ML-r²SCAN with HSE06 band edges predicts that interstitial F in Ba3BF9 (Pnma) (remark: further charges may be stable) has a (0/-1) thermodynamic transition level above the valence band edge of 2.21 eV.

ML-r2SCAN meta-GGA gives the (110) surface of ScNiCu4 (F-43m) a work function of 4.20 eV.

ML-HSE06 with spin–orbit coupling predicts that the In0.8125Al0.1875As0.5P0.5/Al0.625In0.375As interface (substrate: InP(001)) (remark: this method failed a lab check) has a VBO (In0.8125Al0.1875As0.5P0.5 relative to In0.375Al0.625As) of -0.01 eV.

ML-r2SCAN meta-GGA gives a dilute Mn solute in Si (I41/amd) a heat of solution with respect to the pure elemental solute of 0.35 eV.

ML-r2SCAN meta-GGA predicts that orthorhombic MoO6Sr3 (Cmc21) has a static dielectric constant of 10.4.

ML-r2SCAN meta-GGA gives the (100) surface plane of KTP-type AsO5RbTi an E_surf of 0.65 J/m^2.

ML-r²SCAN+rVV10 predicts that the (01-1) surface plane of triclinic Al2CdSeTe3 (P1) has an E_surf of 0.54 J/m^2.

an ML model of the study of a defect (r²SCAN, against HSE06's band edges, with one trapped carrier's self-interaction removed) predicts that a Sb dopant on a Te site (Sb_Te) in hexagonal CdTe (P63mc) (remark: further charges may be stable) has a ΔHf of the defect at EF = E_VBM + Eg/2 in its most favorable growth limit of 0.59 eV.